Surrogate-model predictions

* orthorhombic titanium digermanide (010)/cubic Ni3Ge(110) interface: estimated r2SCAN+rVV10 work of interfacial separation 3.75 J m⁻²
* hexagonal neodymium(0001)/cubic boron phosphide (110) interface: estimated r2SCAN+rVV10 (remark: this method failed a lab check: work of separation) work of interfacial separation 2.6 J m⁻²
* orthorhombic Nb2B3(010)/cubic HfRu(110) interface: estimated r2SCAN+rVV10 work of interfacial separation 4.49 J m⁻²
* orthorhombic CsS(101)/cubic zirconium oxysulfide (110) interface: estimated r2SCAN+rVV10 work of interfacial separation 0.4 J m⁻²
* Ta(110) on Ta3N5(011) (pseudobrookite structure): estimated r2SCAN+rVV10 (remark: this method failed its lab check) work of separation (WoS) 2.94 J m⁻²
* cubic Pd16S7(110)/cubic YIr2(110) interface: estimated r2SCAN+rVV10 work of interfacial separation 3.57 J m⁻²
* hexagonal tungsten mononitride (0001)/cubic mercury polonide (110) interface: estimated r2SCAN+rVV10 work of interfacial separation 2.49 J m⁻²
* cubic CoGa(110)/monoclinic tantalum diarsenide (10-1) interface: estimated r2SCAN+rVV10 work of interfacial separation 1.63 J m⁻²
* orthorhombic rubidium trisulfide (010)/tetragonal thulium oxyiodide (001) interface: estimated r2SCAN+rVV10 work of interfacial separation 0.31 J m⁻²
* I-4 Ni3P(110) on Fm-3m Li3Sb(100): estimated r2SCAN+rVV10 (remark: this method failed a lab check: work of separation) work of interfacial separation 1.49 J m⁻²
* cubic VTc(110)/orthorhombic Fe3Al2Si4(010) interface: estimated r2SCAN+rVV10 work of interfacial separation 3.76 J m⁻²
* cubic LaPd3(100)/cubic cesium chloride (100) interface: estimated r2SCAN+rVV10 (remark: this method failed a lab check: work of separation) work of interfacial separation 0.61 J m⁻²
* cubic HfRu(110)/cubic calcium fluoride (110) interface: estimated r2SCAN+rVV10 (remark: this method failed a lab check: work of separation) work of interfacial separation 0.92 J m⁻²
* hexagonal Ti2GaN(0001)/cubic aluminum arsenide (111)B interface: estimated r2SCAN+rVV10 (remark: this method failed a lab check: work of separation) work of interfacial separation 3.56 J m⁻²
* Al3Sc(111) in contact with hafnium silicate (101): estimated r2SCAN+rVV10 (remark: this method failed a lab check: a work of adhesion's change between two substrates) work of separation (WoS) 1.54 J m⁻²
* cubic YPt2(110)/cubic cesium tellurium chloride (110) interface: estimated r2SCAN+rVV10 (remark: this method failed a lab check: work of separation) work of interfacial separation 1.35 J m⁻²